Estimates, from a fitted model

For each compound: ML-estimated band gap [electronvolts]; ML-estimated total thermal conductivity [W/(m K)]
KSb(MoO₄)₂ | 3.08 1.67
Sm₄C₃O₄ | 2.34 3.59
Br₂O₅ | 3.85 2.19
CsHf3GeSbO10 | 4.20 1.33
KSr4NdBi4O12 | 3.11 0.98
Cs₂LiScF₆ | 9.54 1.32
Ba6Sm2Ge4O17 | 4.94 1.87
Al₀.₀₅Ga₀.₉₅As | 1.48 16.4
Sr0.95Ba0.05FeO2F | 2.26 3.80
InCuSnS4 | 1.22 1.57
Al₃ZnInSe₇ | 2.75 1.48
Bi2Te1.6Se1.4 | 0.22 1.07
K2Pd0.85Mn0.15Br4 | 1.68 0.92
Cu₁.₈₅Zn₀.₆₆Cd₀.₄₄Sn₀.₉Si₀.₁S₄.₁ | 1.52 2.22
SnH₅CI₂.₄Br₀.₆N₂ | 1.72 1.07
Eu₂Cd₅CuSe₉ | 1.47 1.04